Machine-learning estimates, not calculations

At the ML-predicted r2SCAN+rVV10 level, Imm2 Cu2GeTe3(101) on Pnma IrSi(010) shows an interface separation energy of 1.82 J m-2.
At the ML-predicted r2SCAN+rVV10 level, cubic Co(110) covered by cubic SrHg(110) shows an interface separation energy of 2.17 J m-2.
At the ML-predicted r2SCAN+rVV10 level, orthorhombic Si₂N₂O(110) covered by cubic LuIr₂(110) (remark: this method failed a lab check: work of separation) shows an interface separation energy of 2.39 J m-2.
According to ML-predicted r2SCAN+rVV10, Fm-3m ZrN(100) on Cmc21 Rb2S3(110) (remark: this method failed a lab check: work of separation) has an interface separation energy of 0.71 J m-2.
At the ML-predicted r2SCAN+rVV10 level, hexagonal CaP(10-10) covered by orthorhombic YGe(001) (remark: this method failed a lab check: work of separation) shows an interface separation energy of 1.29 J m-2.
According to ML-predicted r2SCAN+rVV10, Fm-3m LaSe(100) on I-4 ZnAl2Te4(100) (remark: this method failed a lab check: work of separation) has an interface separation energy of 0.74 J m-2.
At the ML-predicted r2SCAN+rVV10 level, Fd-3m YIr2(100) on C2/m TaTe2(20-1) shows an interface separation energy of 1.62 J m-2.
According to ML-predicted r2SCAN+rVV10, P63mc Ru7B3(10-10) on R-3c GaF3(10-14) (remark: this method failed a lab check: work of separation) has an interface separation energy of 1.2 J m-2.
At the ML-predicted r2SCAN+rVV10 level, rhombohedral InSe(0001) covered by cubic Mo₃Al₂C(100) (remark: this method failed a lab check: work of separation) shows an interface separation energy of 1.04 J m-2.
According to ML-predicted r2SCAN+rVV10, cubic TmAu(111) covered by cubic YPt₃(111) has an interface separation energy of 3.15 J m-2.
According to ML-predicted r2SCAN+rVV10, tetragonal Hf₃Ge(100) covered by cubic LuS(100) has an interface separation energy of 2.47 J m-2.
At the ML-predicted r2SCAN+rVV10 level, Fd-3m YPt2(100) on P63/mmc Ta3AlC2(0001) shows an interface separation energy of 4.22 J m-2.
At the ML-predicted r2SCAN+rVV10 level, tetragonal SnO(001) covered by cubic Cs(100) (remark: this method failed a lab check: work of separation) shows an interface separation energy of 0.31 J m-2.
According to ML-predicted r2SCAN+rVV10, Pm-3m VIr3(110) on R-3 BiI3(01-12) (remark: this method failed a lab check: work of separation) has an interface separation energy of 2.03 J m-2.
According to ML-predicted r2SCAN+rVV10, cubic YZn(111) covered by tetragonal PdHg(101) has an interface separation energy of 2.79 J m-2.
At the ML-predicted r2SCAN+rVV10 level, cubic MgO(100) covered by tetragonal NbAs(001) (remark: this method failed a lab check: work of separation) shows an interface separation energy of 1.1 J m-2.